Predictions of a model fitted to DFT for known or invented materials (not first-principles results).

| formula | symmetry | functional | E<sub>surf</sub> [J/m2] |
|---|---|---|---|
| BeAlGeN<sub>3</sub>(101) | P2<sub>1</sub> | ML-r2SCAN meta-GGA | 2.1 |
| wurtzite-kesterite Ag<sub>2</sub>ZnSnS<sub>4</sub>(10-2) | - | ML-r2SCAN meta-GGA | 0.3 |
| Zr<sub>3</sub>SnO<sub>7</sub>(001) | P2<sub>1</sub> | ML-r2SCAN meta-GGA | 0.8 |
| Ta<sub>5</sub>Nb<sub>6</sub>Pd(015) | Immm | ML-r2SCAN meta-GGA | 2.6 |